Rough figures, taken from calculations and perturbed at random.

Result for the interface between ReSi and Si(001), with Sb segregated at the interface (remark: this method failed its lab check), approximate r²SCAN with HSE06 band edges level, hole barrier: 0.8 eV.
For Fm-3m Cu(110) on R3m KNO3(11-20) (remark: this method failed a lab check: a barrier's change between two metals on one substrate), we find the approximate r²SCAN+rVV10 with HSE06 band edges hole barrier to be about 4.21 eV.
Here the hole barrier for the interface between HfC and Ge(110) (remark: this method failed its lab check) is given by approximate r²SCAN with HSE06 band edges as about 0.02 eV.
Here the hole barrier for Cmce Ga(001) on Cmcm CaSO4(001) (remark: this method failed a lab check: a barrier's change between two metals on one substrate) is given by approximate r²SCAN+rVV10 with HSE06 band edges as 4.38 eV.
Turning to the interface between Lu5Si3 and Si(001), with Sb segregated at the interface (remark: this method failed its lab check), the approximate r²SCAN with HSE06 band edges hole barrier amounts to about 1.1 eV.
If you need the hole barrier for a Ru(10-10) contact to 1L MoS2 (remark: this method failed a lab check: a barrier's change between two contacts, against spectra), approximate r²SCAN+rVV10 with HSE06 band edges gives 0.8 eV.
In the approximate r²SCAN with HSE06 band edges description of the interface between ScB2 and Si(110) (remark: this method failed its lab check), the hole barrier is about 0.8 eV.
With exchange and correlation described by approximate r²SCAN with HSE06 band edges, the hole barrier for the interface between LaSe and Si(001) (remark: this method failed its lab check) is about 0.4 eV.
For the hole barrier of the interface between crystalline W3TaC4 and a-HfO2 (remark: a learned potential made the glass; doubtful), approximate r²SCAN with HSE06 band edges yields about 4.37 eV.
